| Crystal | Symmetry | System | Theory | Remark | Result |
|---|---|---|---|---|---|
| GdSi/InGaAs2(110) interface | - | - | ML-r2SCAN | - | interfacial energy -0.45 J m-2 |
| Cr1 Cs1 P2 S4 Se3 | C2, #5 | - | ML-HSEsol | - | estimated band gap 2.75 eV |
| Co7 Fe6 Nb14 O49 | P2, #3 | - | ML-HSE06 | - | estimated band gap 1.92 eV |
| junction between SrTiO3 and LaAlxIn1−xO3 (x = 0.5) grown on Ba0.5Sr0.5Zr0.75Ti0.25O3(001) | - | - | an ML model of a dielectric-dependent hybrid + SOC | this method failed a lab check | valence-band edge of SrTiO3 above that of LaAl0.5In0.5O3 0.54 eV |
| Ba2TiSiP4 | C2 | Si on Ti's site, in the growth that favours it most | ML-r²SCAN with HSE06 band edges | further charges may be stable | formation energy with the Fermi level at midgap 0.27 eV |
| zinc difluoride | P21/m, #11 | - | ML-HSE06 | - | ΔEf -2.49 eV per atom |
| bilayer RaSb2F12 | - | - | ML-r²SCAN+rVV10 | this method failed a lab check | work of adhesion (Wad) 0.279 J m-2 |
| As1 Se1 Ti1 | Immm, #71 | (0 3 1) slab | ML-RPBE | - | ΔE_N (RPBE) 1.11 eV |
| S4 Sn1 Sr1 Te2 | P3121, #152 | - | ML-G0W0@HSE06 with spin-orbit coupling | - | estimated band gap 1.57 eV |
| Be2 Cd1 Se3 | Cmc21, #36 | (1 0 0) slab | ML-r²SCAN+rVV10 | - | ionization potential (IP) 6.37 eV |
| Ra3Hg2Au2As4 | P-3m1 | (0001) surface | ML-r2SCAN | - | surface energy per unit area 0.34 J m-2 |
| monolayer GaS on NiTe2 | - | - | ML-r²SCAN+rVV10 with HSE06 band edges | this method failed a lab check | Schottky barrier Φn 0.98 eV |
| FeB4/In2AsP(001) interface | - | - | ML-r²SCAN with HSE06 band edges | this method failed a lab check | Schottky barrier Φn -0.06 eV |
| Ag1 Li1 Te3 Th1 | Cmcm, #63 | - | ML-r²SCAN+rVV10 | - | electron effective mass 0.81 m0 |
| LaPtZn2 | Cmcm | - | ML-r2SCAN | - | estimated band gap 0.00 eV |
| niobium metal | Im-3m, #229 | dilute limit of In doping | ML-r2SCAN | - | E_sol relative to the pure solute element -0.33 eV |
| amorphous In47Cu36Si17 oxide | - | - | ML-r²SCAN+rVV10 | a learned potential made the glass | ρ 5.72 g cm⁻³ |
| Au2 Pa1 Sn1 | P63/mmc, #194 | - | ML-r2SCAN | - | ωp 3.01 eV |
| AuZn on GaN(10-10) | - | - | ML-r2SCAN | - | interfacial energy 1.17 J m-2 |
| magnesium silicon phosphide | Pna21, #33 | O at the P position | ML-r²SCAN with HSE06 band edges | further charges may be stable | (0/-1) thermodynamic transition level above the valence band edge 1.53 eV |
| Al1 Si2 Sr2 | Immm, #71 | (0 0 1) slab | ML-r2SCAN | - | surface energy per unit area 0.54 J m-2 |
| Au2 Ba6 Ir1 | Pnnm, #58 | - | ML-r2SCAN | - | G 7.6 GPa |
| Ag1 Au10 Ba1 | Pmmm, #47 | - | ML-r2SCAN | - | estimated band gap 0.00 eV |
| amorphous Y35Ti26Hf20Nb19 oxide | - | - | ML-r2SCAN | a learned potential made the glass | static dielectric constant 22.4 |
| P1 Pt1 Zr2 | P21/m, #11 | - | ML-r2SCAN | - | bulk modulus B0 168 GPa |
| Al1 Bi1 La14 | P4/mmm, #123 | - | ML-r2SCAN | - | ΔEf -0.18 eV per atom |
| amorphous Al35Y33As32 oxynitride with 31% N | - | - | ML-HSE06 | a learned potential made the glass | estimated Eg including tail states 3.85 eV |
| Bi5 Se4 Sn1 | I4/m, #87 | - | ML-r2SCAN | - | electron-phonon resistivity at 300 K 74 micro-ohm cm |
| Mg7Tl | Fm-3m | (311) surface | ML-r2SCAN | - | surface energy per unit area 0.67 J m-2 |
| O6 Sc2 W1 | Aea2, #41 | - | ML-r2SCAN | - | clamped-ion dielectric permittivity ε(∞) 4.88 |
| S4 Sc3 Zr1 | Pm-3m, #221 | - | ML-r2SCAN | - | G 58 GPa |
| In1 Pt2 Sn2 | P63/mmc, #194 | - | ML-r2SCAN | - | G 38.4 GPa |